ML-r2SCAN+rVV10 predicts that ML GaSe contacted by As (011̄2) has a unrelaxed work of separation of 0.30 J/m².